Estimated by a model fitted to DFT

According to ML-predicted DFT (r2SCAN), I migration by the vacancy mechanism in Si (Fd-3m) (diamond-cubic, on Si's site, paired with a vacancy of Si, charge -1) has a migration barrier of 1.75 eV.
At the ML-predicted DFT (r2SCAN) level, S migration by the interstitial mechanism in MgO (Fm-3m) (rock-salt, charge -2) shows a migration barrier of 1.86 eV.